Approximate values: calculated results with some random noise added.

Checked the approximate r²SCAN unrelaxed work of separation for crystalline TaN on amorphous Al2O3, interfacial oxygen 2 nm⁻² (remark: a learned potential made the glass) and got 2.14 J/m².
For largely disordered AlSr on amorphous HfO2 with 7 O/nm² between them (remark: a learned potential made the glass), approximate r²SCAN gives the unrelaxed work of separation as 3.35 J/m².
In this work, the unrelaxed work of separation for the Sc(0001)/monolayer HfSe2 contact at the approximate r2SCAN+rVV10 level is about 2.52 J/m².
With the approximate r²SCAN functional, the unrelaxed work of separation for crystalline Ta3MoC4 on amorphous ZrO2 with 4.5 O/nm² between them (remark: a learned potential made the glass) works out to about 4.02 J/m².
The approximate r²SCAN functional places the unrelaxed work of separation for Zr3Ta on amorphous SiO2 (remark: a learned potential made the glass) at about 2.47 J/m².
Approximate r²SCAN puts the unrelaxed work of separation for largely disordered ScTa on amorphous HfO2 (remark: a learned potential made the glass) at about 4.62 J/m².
Question: For crystalline ReTa on amorphous ZrO2 with 4.5 O/nm² between them (remark: a learned potential made the glass), what is the unrelaxed work of separation in approximate r²SCAN? Answer: about 4.19 J/m².
With the approximate r²SCAN functional, the unrelaxed work of separation for La3Pt on amorphous ZrO2 (remark: a learned potential made the glass) works out to about 3.72 J/m².
The unrelaxed work of separation for largely disordered TiTl on amorphous Al2O3, interfacial oxygen 4.5 nm⁻² (remark: a learned potential made the glass), according to approximate r²SCAN, is about 3.4 J/m².
The approximate r²SCAN value of the unrelaxed work of separation for crystalline Ti3AlN4 on amorphous Al2O3 (remark: a learned potential made the glass) is 2.1 J/m².
Our approximate r2SCAN+rVV10 estimate of the unrelaxed work of separation for the ZrSiS/monolayer SnS2 contact is about 0.27 J/m².
The unrelaxed work of separation that approximate r2SCAN+rVV10 assigns to the AuIn2(111)/monolayer PbI2 contact is about 0.3 J/m².
Note that the approximate r²SCAN unrelaxed work of separation for Tl3Co on amorphous Al2O3 (remark: a learned potential made the glass) is about 0.9 J/m².
[approximate r2SCAN+rVV10] The unrelaxed work of separation for the Ga(010)/monolayer MoSSe (Se side down) contact is about 0.14 J/m².
